| Compound | Symmetry | Case | Theory | Remark | Result |
|---|---|---|---|---|---|
| Nb3Pb electrode on a-Al2O3, with 7 O/nm² at the interface | - | - | ML-r2SCAN | a learned potential made the glass | unrelaxed work of separation 1.91 J/m² |
| CdAl2O4 | Fd-3m | (110) surface | ML-PBEsol | - | ionization energy 5.67 eV |
| P-3m1 PdTe2(0001) on Ibam Ba2ZnAs2(010) | - | - | ML-r²SCAN+rVV10 with HSE06 band edges | this method failed a lab check | electron barrier 0.79 eV |
| MgTiO3 | Imma | - | ML-r²SCAN+U | - | formation energy -3.14 eV/atom |